ML-r²SCAN+rVV10 predicts that La2Hf2O5Te2 (I4/mmm) (at 300 K) has a heat capacity at constant volume (Cv) of 1.81 MJ/(m³ K). ML-r²SCAN+U gives monoclinic Mg₅NiO₆ (No. 12) (at 300 kelvin) a heat capacity at constant volume (Cv) of 3.33 MJ/(m³ K). ML-r²SCAN+rVV10 predicts that trigonal GaGeAs (No. 156) (at 300 kelvin) has a heat capacity at constant volume (Cv) of 1.68 MJ/(m³ K). ML-r²SCAN+U gives tetragonal CdCrO₃ (No. 88) (at 300 kelvin) a heat capacity at constant volume (Cv) of 2.74 MJ/(m³ K). ML-r2SCAN gives MgCdO2 (R-3m) (at 300 K) a heat capacity at constant volume (Cv) of 3.07 MJ/(m³ K). ML-r²SCAN+rVV10 predicts that K2Rb3Fe5Te10 (C2/c) (at 300 K) has a heat capacity at constant volume (Cv) of 1.18 MJ/(m³ K). ML-r²SCAN+U gives tetragonal MgMnScO₄ (No. 91) (at 300 kelvin) a heat capacity at constant volume (Cv) of 2.74 MJ/(m³ K). ML-r²SCAN+rVV10 gives LaSeBr (Pnma) (at 300 K) a heat capacity at constant volume (Cv) of 1.45 MJ/(m³ K). ML-r2SCAN predicts that cubic Mg(CN)₂ (No. 215) (at 300 kelvin) has a heat capacity at constant volume (Cv) of 1.42 MJ/(m³ K). ML-r2SCAN gives orthorhombic SrB₂TeO₆ (No. 66) (at 300 kelvin) a heat capacity at constant volume (Cv) of 2.17 MJ/(m³ K). ML-r²SCAN+rVV10 predicts that cubic Ce₃Ni₃Te₄ (No. 220) (at 300 kelvin) has a heat capacity at constant volume (Cv) of 1.73 MJ/(m³ K). ML-r2SCAN gives monoclinic calcium pyroniobate (No. 12) (at 300 kelvin) a heat capacity at constant volume (Cv) of 2.02 MJ/(m³ K).